Machine-learning estimates for possibly hypothetical materials (not simulated directly):

| compound | space group | functional | Δn |
|---|---|---|---|
| Na2PtSe2 (sodium platinum selenide) | Cmc2_1 | ML-HSE | 0.821 |
| CsAgNpSe3 (cesium silver neptunium selenide) | Cmcm | ML-HSE | 0.561 |
| MnSiOP3 | Cmmm | ML-r2SCAN, of the electrons alone, at long wavelengths | 0.507 |
| Ba2Y2ZnW2O12 | R-3 | ML-HSE | 0.098 |
| Bi2SeS2 | P21/c | ML-r2SCAN and r2SCAN+rVV10 | 0.451 |
| MgCdSi2As4 | I-4 | ML-HSE | 0.036 |
| Ca4Hf3Be2O12 (calcium hafnium beryllium oxide) | P2_1 | ML-r2SCANh, of the electrons alone, at long wavelengths | 0.022 |
| Sr2CaIrO6 | Fm-3m | ML-HSE | 0.007 |